Machine-learning estimates, not calculations

surrogate r2SCAN+rVV10 gives tetragonal NbAs(101) with a hexagonal Hf(0001) overlayer a separation work of 3.77 J/m2.